Machine-learning estimates, not calculations

surrogate r2SCAN+rVV10 run on Pmmn Cu3Al(021) on Pnma PdGe(101) finished: separation work = 2.71 J m⁻²
surrogate r2SCAN+rVV10 run on RuAl2 (001) (Fddd)/Y2SiO5 (11-1) (C2/c) interface finished: separation work = 1.39 J m⁻²
surrogate r2SCAN+rVV10 run on YAg (111) (Pm-3m)/HfTe2 (0001) (P-3m1) interface finished: separation work = 1.36 J m⁻²
surrogate r2SCAN+rVV10 run on VTc (110) (Pm-3m)/TiB2 (10-12) (P6/mmm) interface finished: separation work = 5.05 J m⁻²
surrogate r2SCAN+rVV10 run on Au (110) (Fm-3m)/Nb3B2 (111) (P4/mbm) interface finished: separation work = 3.59 J m⁻²
surrogate r2SCAN+rVV10 run on Co2B (101) (I4/mcm)/Ta (100) (Im-3m) interface finished: separation work = 5.22 J m⁻²
surrogate r2SCAN+rVV10 run on MoP (10-10) (P-6m2)/Hf (0001) (P6_3/mmc) interface finished: separation work = 4.63 J m⁻²
surrogate r2SCAN+rVV10 run on Si3Ge (112) (P-4m2) [diamond structure (110)]/LaAsTe (001) (Pnma) interface finished: separation work = 1.16 J m⁻²
surrogate r2SCAN+rVV10 run on P42/mnm IrO2(110) on Pm-3m YPd3(100) finished: separation work = 3.71 J m⁻²
surrogate r2SCAN+rVV10 run on LuS (100) (Fm-3m)/Ti2C (100) (Fd-3m) interface finished: separation work = 1.76 J m⁻²
surrogate r2SCAN+rVV10 run on Cu3Au (111) on top of Sc2Si2O7 (110) (remark: this method failed a lab check: a work of adhesion's change between two substrates) finished: ideal work of separation (W_sep) = 0.79 J m⁻²
surrogate r2SCAN+rVV10 run on In (101) (I4/mmm)/SrGeTeO6 (0001) (P312) interface (remark: this method failed a lab check: work of separation) finished: separation work = 0.97 J m⁻²
surrogate r2SCAN+rVV10 run on Sb2TeSe2 (0001) (R3m)/SbI3 (01-12) (R-3) interface finished: separation work = 0.2 J m⁻²
surrogate r2SCAN+rVV10 run on P4/mmm MnIr(112) on Fm-3m Co2FeAl(100) finished: separation work = 4.26 J m⁻²
surrogate r2SCAN+rVV10 run on W2B (101) (I4/mcm)/NbP (001) (I4_1md) interface finished: separation work = 4.57 J m⁻²
surrogate r2SCAN+rVV10 run on ThNiSn (110) (F-43m)/BeO (0001)A (P6_3mc) interface finished: separation work = 1.88 J m⁻²
surrogate r2SCAN+rVV10 run on Na(110) on Ti-ended Ti2SC(0001) (211 MAX structure) (remark: this method has passed no lab check, and failed one on pairs that react) finished: ideal work of separation (W_sep) = 1.24 J m⁻²
surrogate r2SCAN+rVV10 run on Hf2Ge (112) (I4/mcm)/Au (100) (Fm-3m) interface finished: separation work = 3.8 J m⁻²
surrogate r2SCAN+rVV10 run on Hf2Si (211) (I4/mcm)/PtCoO2 (01-12) (R-3m) interface finished: separation work = 3.86 J m⁻²
surrogate r2SCAN+rVV10 run on TiN (100) (Fm-3m)/CoCr2O4 (100) (Fd-3m) interface (remark: this method failed a lab check: work of separation) finished: separation work = 2.95 J m⁻²
surrogate r2SCAN+rVV10 run on CaCO3 (10-14) (R-3c)/CaAgAs (10-10) (P-62m) interface finished: separation work = 0.87 J m⁻²
surrogate r2SCAN+rVV10 run on TaO2 (100) (P4_2/mnm)/Zn2PN3 (100) (Cmc2_1) interface (remark: this method failed a lab check: work of separation) finished: separation work = 0.83 J m⁻²
surrogate r2SCAN+rVV10 run on Bi2Te2S (0001) (R-3m)/CaF2 (110) (Fm-3m) interface finished: separation work = 0.26 J m⁻²
surrogate r2SCAN+rVV10 run on CuAl (001) (C2/m)/LiI (100) (Fm-3m) interface (remark: this method failed a lab check: work of separation) finished: separation work = 0.63 J m⁻²
surrogate r2SCAN+rVV10 run on RuP2 (010) (Pnnm)/SeO2 (100) (P4_2/mbc) interface finished: separation work = 0.63 J m⁻²
surrogate r2SCAN+rVV10 run on Pt (111) (Fm-3m)/Nb5Si3 (100) (I4/mcm) interface finished: separation work = 5.2 J m⁻²
surrogate r2SCAN+rVV10 run on P63/mmc Os(10-10) on Fm-3m ZrB12(100) finished: separation work = 4.62 J m⁻²
surrogate r2SCAN+rVV10 run on Pm-3m SrTl(100) on P-43m Cu3TaSe4(100) (remark: this method failed a lab check: work of separation) finished: separation work = 1.62 J m⁻²
surrogate r2SCAN+rVV10 run on MnAs (10-11) (P6_3/mmc)/LaZn (110) (Pm-3m) interface finished: separation work = 2.22 J m⁻²
surrogate r2SCAN+rVV10 run on P-62m Pt2Ge(10-10) on Pmmn Cu3Sn(001) finished: separation work = 2.55 J m⁻²
surrogate r2SCAN+rVV10 run on P6/mmm TiB2(0001) on Fm-3m TiC(100) finished: separation work = 4.76 J m⁻²
surrogate r2SCAN+rVV10 run on ScF3 (110) (Pm-3m)/Lu2Ti2O7 (110) (Fd-3m) interface finished: separation work = 0.96 J m⁻²